Machine-learning estimates.

ML-r²SCAN+U run on Ca31NiO32 in Pm-3m (remark: without LO-TO splitting) finished: ω_max(Γ) = 483 cm^-1
ML-r2SCAN run on BaLaScZrO6 in P-1 (remark: without LO-TO splitting) finished: ω_max(Γ) = 735 cm^-1